Machine-learning estimates, not calculations

| crystal | functional | remark | W_sep [J/m^2] |
|---|---|---|---|
| I4/mmm Mn2Au(001) on P42/mnm MgF2(100) | ML-predicted r2SCAN+rVV10 | this method failed a lab check: work of separation | 0.5 |
| P63/m Nb3Se4(10-10)/Cmc21 ZrGeTe4(010) interface | ML-predicted r2SCAN+rVV10 | this method failed a lab check: work of separation | 0.72 |
| R3m NiS(11-20)/P4/nmm AgLaOS(001) interface | ML-predicted r2SCAN+rVV10 | this method failed a lab check: work of separation | 1.03 |
| P-6m2 WN(10-10)/R-3m KYS2(0001) interface | ML-predicted r2SCAN+rVV10 | this method failed a lab check: work of separation | 0.38 |
| I4/mmm Ba3In2O6(001)/R-3m CuRhO2(10-11) interface | ML-predicted r2SCAN+rVV10 | - | 0.83 |
| Fm-3m Ag(110)/R32 Ni3S2(10-11) interface | ML-predicted r2SCAN+rVV10 | - | 1.44 |
| Fd-3m LuIr2(111)/Fm-3m YH2(110) interface | ML-predicted r2SCAN+rVV10 | - | 2.63 |
| R-3m SrCN2(11-20)/P63/mmc WS2(0001) interface | ML-predicted r2SCAN+rVV10 | - | 0.4 |
| P63/mmc Ti3Al(0001)/Fm-3m VN(100) interface | ML-predicted r2SCAN+rVV10 | - | 3.49 |
| Pm-3m TiRu(111)/R-3m Sb2Te3(0001) interface | ML-predicted r2SCAN+rVV10 | this method failed a lab check: work of separation | 2.72 |
| Pm-3m ThRh3(100)/I4/mcm CuAl2(110) interface | ML-predicted r2SCAN+rVV10 | - | 5.9 |
| Pm-3m CoAl(110)/P63/mmc Hf(0001) interface | ML-predicted r2SCAN+rVV10 | - | 4.41 |
| P4/mcc TaTe4(110)/Pbcn W2C(101) interface | ML-predicted r2SCAN+rVV10 | - | 2.32 |
| Fd-3m LaNi2(111)/Fddd Ag2SeO4(001) interface | ML-predicted r2SCAN+rVV10 | this method failed a lab check: work of separation | 3.19 |
| Fm-3m HgF2(111) on P-3m1 BaMg2P2(0001) | ML-predicted r2SCAN+rVV10 | - | 1.8 |
| Fm-3m Yb(100)/Cmc21 Bi2GeO5(100) interface | ML-predicted r2SCAN+rVV10 | this method failed a lab check: work of separation | 2.57 |
| Pnna BiTaO4(100)/P4/mbm KAlF4(102) interface | ML-predicted r2SCAN+rVV10 | - | 0.64 |
| I4/mcm W2B(001)/P4/nmm ZrSiS(001) interface | ML-predicted r2SCAN+rVV10 | - | 2.94 |
| Fdd2 Au2O3(110) on P4mm BaTiO3(100) | ML-predicted r2SCAN+rVV10 | - | 2.06 |
| P-6m2 WC(10-10)/P4/nmm BaHCl(101) interface | ML-predicted r2SCAN+rVV10 | this method failed a lab check: work of separation | 0.9 |
| P4/mmm FePt(001)/Pbcm CaNb2O4(100) interface | ML-predicted r2SCAN+rVV10 | this method failed a lab check: work of separation | 1.59 |
| R-3c GaF3(01-12)/C2/m ZnV2O6(001) interface | ML-predicted r2SCAN+rVV10 | - | 0.8 |
| R-3m KYS2(0001)/Pnnm CaBr2(010) interface | ML-predicted r2SCAN+rVV10 | - | 0.13 |
| Pm-3m ScAl3(110)/Cmce CoGe2(110) interface | ML-predicted r2SCAN+rVV10 | - | 2.99 |